Crystal; Symmetry; System; Theory; Remark; Result
V7S2; #139; -; ML-r2SCAN+D4; -; formation energy from the elements -0.52 eV/atom
Rb6AlTl2Zn5F24; #160; -; ML-HSE06 hybrid DFT; -; predicted band gap 0.74 eV
a-Si0.65Ta0.35O1.18N0.664; -; -; ML-HSE06 hybrid DFT; a learned potential made the glass; predicted band gap including tail states 3.26 eV
monolayer antimonene on Ru(10-11); -; -; ML-r2SCAN+rVV10; -; unrelaxed separation energy per unit area 2.75 J m-2
C13H11NS2; #2; -; ML-r2SCAN+rVV10; without LO-TO splitting; top zone-centre optical mode 3171 cm⁻¹
P2/c InTaO4(110) on Fm-3m LaN(100); -; -; ML-r2SCAN+rVV10 with HSE06 band edges; -; hole barrier from InTaO4 into LaN -3.15 eV
Mo2Au(001) slab; #69; -; ML-RPBE; -; C adsorption energy (RPBE) 3.08 eV
YGa4N5; Pmn21; (120) surface, from the bulk band edges; ML-r2SCAN meta-GGA; -; ionization potential 4.59 eV
BaSc2Si2; #139; -; ML-r2SCAN meta-GGA; -; resistivity ρ at 300 K 69 μΩ-cm
Na(110) coating on VSi-terminated V3Si(001); -; -; ML-r2SCAN+rVV10; this method failed a lab check; work of interfacial separation per unit area 1.32 J m-2
Sn3Se3S; #11; at 300 K; ML-r2SCAN meta-GGA; -; phonon thermal conductivity of the isotopically pure crystal 0.85 W/m·K
MgZnZrO4; #148; -; ML-r2SCAN meta-GGA; -; bulk modulus B_0 135 GPa
PbHf3O8; #111; -; ML-r2SCAN meta-GGA; -; hole effective mass m_h* 2.57 m0
Fe(110)/CuInSe2(110) stack; -; -; ML-r2SCAN+rVV10; this method failed a lab check; interface separation energy 2.12 J m-2
InGaTe2; #15; -; ML-HSE06 hybrid DFT; -; predicted band gap 0.68 eV
Mo(110) on Li2O(110) (antifluorite structure); -; -; ML-r2SCAN+rVV10 with HSE06 band edges; -; Schottky barrier Φ_n 2.91 eV
amorphous Bi58Ir42 oxide; -; -; ML-r2SCAN+rVV10; a learned potential made the glass; modulus of elasticity 55 GPa
Cu2GeSe3(010) grown on PtP2(100); -; -; ML-r2SCAN+rVV10 with HSE06 band edges; -; hole barrier from Cu2GeSe3 into PtP2 0.43 eV
Ti2Ru5SnSi2; #127; -; ML-r2SCAN meta-GGA; -; intraband plasma frequency 1.74 eV
Al2TlCr3Se6S3; #1; -; ML-r2SCAN+rVV10 and PBEsol+U; -; low-frequency dielectric constant 16.3
Mg4Pt2Ga3; #12; -; ML-r2SCAN meta-GGA; -; intraband plasma frequency 5.07 eV
Cd2SnTe3; R3m; (01-18) surface; ML-r2SCAN+rVV10; -; ionization potential 5.08 eV
Pnma CaZrO3(001) on I-42d CuInS2(110); -; -; ML-r2SCAN+rVV10 with HSE06 band edges; -; hole barrier from CaZrO3 into CuInS2 -2.37 eV
C6H6N2O5; #2; -; ML-r2SCAN meta-GGA; -; predicted band gap 2.71 eV
a-Ge13Sb11S76; -; -; an ML model of a learned potential; -; mass density 2.76 g cm⁻³
Li2CaPt3(0001) slab; #191; -; ML-r2SCAN meta-GGA; -; work function Φ 2.73 eV
Sr7Zr(BO3)6; R-3; Li on Sr's site; ML-HSE06 hybrid DFT; further charges may be stable; E(0/−1) - E_VBM 0.94 eV
Y3RuSb4(010) slab; #57; -; ML-r2SCAN meta-GGA; -; surface energy γ 0.80 J m-2
amorphous 68.5SiO2-21MgO-8.8Al2O3-1.7Ta2O5 (mol%); -; -; ML-r2SCAN meta-GGA; a learned potential made the glass; predicted band gap including tail states 4.38 eV
monolayer WSi2N4 on Cu(111); -; -; ML-r2SCAN+rVV10 with HSE06 band edges; this method failed a lab check; Schottky barrier Φ_n 1.23 eV
Ta7Be4NbO24; #5; -; ML-HSE06 hybrid DFT; -; predicted band gap 4.34 eV
amorphous 65.4MgO-17.3La2O3-6.2Y2O3-11.1SiO2 (mol%); -; -; ML-r2SCAN+rVV10; a learned potential made the glass; modulus of elasticity 100 GPa